Note: every value here is a machine-learned estimate of the named method's result; none was calculated or measured. Some random noise has been added.

In estimated HSE06, the binding energy (separated minus paired, all defects neutral) associated with a complex of substitutional Mn and Pt occupying one Si site at nearest-neighbour separation in silicon is 1.2 eV.
The estimated HSE06 pair dissociation energy (energy needed to split the neutral pair into isolated neutral defects) for interstitial Mn adjacent to one Cr atom in an interstitial position in Ge is 2.3 eV.
For the incremental binding energy (separate cluster and interstitial minus the combined complex, all neutral) of a single Al interstitial added to the vacancy-centred P4V cluster in Ge, estimated HSE06 yields 4.51 eV.
We report the estimated HSE06 binding energy (separated minus paired, all defects neutral) for SiGe (F-43m) containing interstitial Fe and Cu occupying one Ge site as nearest neighbours as about 1.55 eV.
For the pair binding energy for interstitial O immediately neighbouring an interstitial F atom in SiGe, ordered as zinc blende (the real alloy is random) (remark: all defects neutral), the estimated HSE06 value is about 0.9 eV.
Our estimated HSE06 estimate of the binding energy (neutral pair relative to its separate neutral parts, positive if bound) for a pair of adjacent defects in germanium comprising Cr at an interstitial site and an interstitial W atom is about 1.42 eV.
The defect-defect binding energy that estimated HSE06 assigns to a defect pair in Si with the Pt interstitial next to a substitutional Se atom (remark: all defects neutral) is 1.3 eV.
For the defect in Ge made by adding an interstitial Al atom to a vacancy decorated with three Zn on adjacent substitutional sites, the estimated HSE06 attachment energy (one extra neutral interstitial joining a neutral cluster, positive if bound) is 3.61 eV.
In estimated HSE06, the neutral binding energy (referenced to the two isolated neutral defects, positive if pairing is favoured) associated with a vacancy left by a missing Si atom in SiGe (F-43m) after capturing the Sc_i defect is 2.87 eV.
We report the estimated HSE06 neutral-state binding energy for Fe occupying one Si site and Sr substituting for Si side by side in silicon as 1.7 eV.
For one F atom in an interstitial position and a single Be atom replacing Si side by side in SiGe, estimated HSE06 gives the neutral binding energy (referenced to the two isolated neutral defects, positive if pairing is favoured) as 1.42 eV.
With the estimated HSE06 functional, the neutral-state binding energy for a complex of a single Ni atom replacing Ge and interstitial C at nearest-neighbour separation in SiGe (F-43m) works out to 2.2 eV.
Within the estimated HSE06 approximation, the neutral-pair binding energy (positive when the pair is more stable than its separate neutral parts) for an extra Ni atom between lattice sites adjacent to the F_i defect in SiGe, ordered as zinc blende (the real alloy is random) takes the value about 1.0 eV.
The trapping energy (energy released when the neutral cluster binds one more neutral interstitial) for an extra Mo atom between lattice sites added to the In3V complex in Si (Fd-3m), according to estimated HSE06, is 1.54 eV.
In estimated HSE06, the defect-defect binding energy associated with Au at a site normally held by Ge as a nearest neighbour of a single Pt interstitial in SiGe, ordered as zinc blende (the real alloy is random) (remark: all defects neutral) is about 1.4 eV.
Based on estimated HSE06, the pair dissociation energy (energy needed to split the neutral pair into isolated neutral defects) for a pair of adjacent defects in Si (Fd-3m) comprising substitutional In and Bi on a host lattice site is estimated at 1.9 eV.
